Properties predicted by machine learning for known or invented materials (not simulated directly):

Calculations on TiN(001) bonded to FeB-type TiSi(001) with ML-r²SCAN+rVV10 (remark: this method failed a lab check) yield a work of separation of 1.73 J/m2.

Calculations on the (211) facet of Y2Rh3IrGa4 intermetallic (space group P-4m2) with ML-r2SCAN yield an E_vac − E_F of 4.09 eV.

Calculations on TaTiSe3 in bilayer form with ML-r²SCAN+rVV10 (remark: this method failed a lab check) yield a work of separation of 0.354 J/m2.

Calculations on the (132) surface of BaCd2Te3 (space group Imm2) with ML-r²SCAN+rVV10 yield a γ_surf of 0.41 J/m2.